Surrogate-model predictions

With estimated r²SCAN+rVV10, we obtain for Ni5Ge3(110) (C2) on a TaB(001) (Cmcm) substrate a work of interfacial separation of 4.55 J m-2.

Calculations on Pnma ZrGe(001) on Aea2 Si2CN4(100) with estimated r²SCAN+rVV10 (remark: this method failed a lab check: work of separation) yield a work of interfacial separation of 1.42 J m-2.

Calculations on Immm Sr2PdO3(001) on P21/m Zn3Mo2O9(001) with estimated r²SCAN+rVV10 yield a work of interfacial separation of 1.37 J m-2.

With estimated r²SCAN+rVV10, we obtain for Y5Ge3(0001) (P63/mcm) on a TiRu(111) (Pm-3m) substrate a work of interfacial separation of 3.46 J m-2.

Calculations on Pnnm Zr2Se(110) on Pm-3m PdCu3(110) with estimated r²SCAN+rVV10 yield a work of interfacial separation of 3.56 J m-2.

With estimated r²SCAN+rVV10, we obtain for TaB2(10-11) (P6/mmm) on a CsS(011) (Immm) substrate (remark: this method failed a lab check: work of separation) a work of interfacial separation of 0.39 J m-2.

With estimated r²SCAN+rVV10, we obtain for P63/mcm Mn5Ge3(10-10) on Fm-3m Rb2PbCl6(100) (remark: this method failed a lab check: work of separation) a work of interfacial separation of 0.76 J m-2.

Calculations on I41/amd Mo2N(101) on Pnma TcP3(100) with estimated r²SCAN+rVV10 (remark: this method failed a lab check: work of separation) yield a work of interfacial separation of 3.86 J m-2.

Calculations on P42/mnm CoGa3(100) on Pa-3 PtAs2(110) with estimated r²SCAN+rVV10 (remark: this method failed a lab check: work of separation) yield a work of interfacial separation of 2.06 J m-2.

With estimated r²SCAN+rVV10, we obtain for RuSb2(110) (Pnnm) on an YBO3(100) (Cmcm) substrate a work of interfacial separation of 0.75 J m-2.

Calculations on Pd3B(001) (Pnma) on a NaHF2(11-20) (R-3m) substrate with estimated r²SCAN+rVV10 (remark: this method failed a lab check: work of separation) yield a work of interfacial separation of 0.56 J m-2.

Calculations on P6/mmm ThNi2(0001) on P63/mmc Ru(10-10) with estimated r²SCAN+rVV10 yield a work of interfacial separation of 4.8 J m-2.

Calculations on P6/mmm ThNi2(10-10) on Pm-3m PbTiO3(100) with estimated r²SCAN+rVV10 (remark: this method failed a lab check: work of separation) yield a work of interfacial separation of 3.45 J m-2.

With estimated r²SCAN+rVV10, we obtain for TaN(100) (Fm-3m) on a PrMg2(111) (Fd-3m) substrate a work of interfacial separation of 2.22 J m-2.

With estimated r²SCAN+rVV10, we obtain for Fm-3m Fe3Si(110) on R-3m KLuS2(0001) (remark: this method failed a lab check: work of separation) a work of interfacial separation of 0.33 J m-2.

With estimated r²SCAN+rVV10, we obtain for Pm-3m Cu3Au(110) on Fd-3m YNi2(100) a work of interfacial separation of 3.39 J m-2.

Calculations on Pbcn W2C(010) on Fm-3m VH2(110) with estimated r²SCAN+rVV10 yield a work of interfacial separation of 4.17 J m-2.

With estimated r²SCAN+rVV10, we obtain for La2O3(0001) (P-3m1) on a TeO2(110) (P41212) substrate a work of interfacial separation of 0.93 J m-2.

With estimated r²SCAN+rVV10, we obtain for CeO2(110) (Fm-3m) on a BaTiO3(100) (P4mm) substrate a work of interfacial separation of 1.96 J m-2.

With estimated r²SCAN+rVV10, we obtain for R-3c Ni3C(01-12) on P-3m1 Ni2In3(01-11) a work of interfacial separation of 3.11 J m-2.

Calculations on Mo5Ge3(100) (I4/mcm) on a GaN(10-10) (P63mc) substrate with estimated r²SCAN+rVV10 (remark: this method failed a lab check: work of separation) yield a work of interfacial separation of 1.68 J m-2.

With estimated r²SCAN+rVV10, we obtain for TaS2(0001) (P63/mmc) on a NaCl(110) (Fm-3m) substrate (remark: this method failed a lab check: work of separation) a work of interfacial separation of 0.28 J m-2.

Calculations on HfTe2(0001) (P-3m1) on a ScAl3(111) (Pm-3m) substrate with estimated r²SCAN+rVV10 yield a work of interfacial separation of 0.68 J m-2.

Calculations on Fe(100) (Im-3m) on a La2O3(0001) (P-3m1) substrate with estimated r²SCAN+rVV10 (remark: this method failed a lab check: work of separation) yield a work of interfacial separation of 1.21 J m-2.